Learned estimates of DFT results for known or invented materials

According to ML-r2SCAN+rVV10, Cu$_{2}$CdGeTe$_{4}$(001) on a ZnTe(110) substrate (remark: this method failed a lab check) has an interfacial work of separation of 0.29 J m⁻². According to ML-r2SCAN+rVV10, ZrC(100) on a Sc$_{2}$O$_{3}$(100) substrate (remark: this method failed a lab check) has an interfacial work of separation of 1.25 J m⁻². According to ML-r2SCAN+rVV10, C2/c YNbO4(22-1) on P-3m1 NiTe2(0001) (remark: this method failed a lab check) has an interfacial work of separation of 0.52 J m⁻². At the ML-r2SCAN+rVV10 level, Al$_{4}$SiC$_{4}$(10$\bar{1}$0) on a TaB$_{2}$(0001) substrate (remark: this method failed a lab check) shows an interfacial work of separation of 3.78 J m⁻². According to ML-r2SCAN+rVV10, SiC(110) (F$\bar{4}$3m) on a PtAs$_{2}$(100) substrate (remark: this method failed a lab check) has an interfacial work of separation of 2.37 J m⁻². According to ML-r2SCAN+rVV10, P-43m Cu3NbS4(100) on Fm-3m CaF2(111) (remark: this method failed a lab check) has an interfacial work of separation of 0.52 J m⁻². At the ML-r2SCAN+rVV10 level, HoRh(110) on a Pb$_{2}$ZrTiO$_{6}$(110) [perovskite (100)] substrate (remark: this method failed a lab check) shows an interfacial work of separation of 2.28 J m⁻². According to ML-r2SCAN+rVV10, Pt$_{5}$Se$_{4}$(001) on a monoclinic MoO$_{2}$(010) substrate (remark: this method failed a lab check) has an interfacial work of separation of 0.67 J m⁻². At the ML-r2SCAN+rVV10 level, F-43m InAs(110) on Pm-3m ScPd3(100), fit 2 (remark: this method failed a lab check) shows an interfacial work of separation of 2.26 J m⁻². At the ML-r2SCAN+rVV10 level, P63/mmc AuSn(10-10) on Fm-3m YSe(100) (remark: this method failed a lab check) shows an interfacial work of separation of 1.30 J m⁻². According to ML-r2SCAN+rVV10, TaN(11$\bar{2}$0) (P$\bar{6}$2m) on a La$_{2}$SiO$_{5}$(100) substrate (remark: this method failed a lab check) has an interfacial work of separation of 0.87 J m⁻². At the ML-r2SCAN+rVV10 level, Bi$_{2}$TeO$_{5}$(100) on a BaMg$_{2}$P$_{2}$(10$\bar{1}$1) substrate, fit 2 (remark: this method failed a lab check) shows an interfacial work of separation of 0.67 J m⁻². At the ML-r2SCAN+rVV10 level, Fe$_{2}$B(101) on an AgAlTe$_{2}$(101) substrate (remark: this method failed a lab check) shows an interfacial work of separation of 1.64 J m⁻². At the ML-r2SCAN+rVV10 level, P4mm PbTiO3(210) on P21/c LaTaO4(011) (remark: this method failed a lab check) shows an interfacial work of separation of 1.62 J m⁻². At the ML-r2SCAN+rVV10 level, LiI(100) on an AgLaOS(001) substrate (remark: this method failed a lab check) shows an interfacial work of separation of 0.71 J m⁻². According to ML-r2SCAN+rVV10, Gd$_{3}$NbO$_{7}$(100) on a Na$_{2}$S(110) substrate (remark: this method failed a lab check) has an interfacial work of separation of 1.19 J m⁻². According to ML-r2SCAN+rVV10, MoSe$_{2}$(0001) on a NiSi(111) substrate (remark: this method failed a lab check) has an interfacial work of separation of 0.96 J m⁻². According to ML-r2SCAN+rVV10, NaLuS$_{2}$(0001) on a BP(110) substrate (remark: this method failed a lab check) has an interfacial work of separation of 0.33 J m⁻². At the ML-r2SCAN+rVV10 level, Ca(100) on a hexagonal CdS(11$\bar{2}$0) substrate (remark: this method failed a lab check) shows an interfacial work of separation of 2.00 J m⁻². According to ML-r2SCAN+rVV10, PbF$_{2}$(110) on a MgB$_{7}$(011) substrate (remark: this method failed a lab check) has an interfacial work of separation of 1.50 J m⁻². At the ML-r2SCAN+rVV10 level, TmAu(100) on a LaMg$_{2}$(110) substrate (remark: this method failed a lab check) shows an interfacial work of separation of 2.28 J m⁻². At the ML-r2SCAN+rVV10 level, Hf(0001) on a LaBO$_{3}$(011) substrate (remark: this method failed a lab check) shows an interfacial work of separation of 1.25 J m⁻². At the ML-r2SCAN+rVV10 level, V$_{6}$C$_{5}$(0001) on a GaSb(110) substrate (remark: this method failed a lab check) shows an interfacial work of separation of 2.20 J m⁻². At the ML-r2SCAN+rVV10 level, Pna21 MgSiN2(010) on Pm-3m ScPt(110) (remark: this method failed a lab check) shows an interfacial work of separation of 2.25 J m⁻².